A fitted model's guesses for known or invented materials.

- Pt2GaCrO8 (Cmmm): ML-r²SCAN DOS(EF) (with SOC) 0.291 per eV per atom
- Na2CdSiTe3O (Cm): ML-r2SCAN+rVV10 and r2SCAN max. thickness-mode k² 4.39 %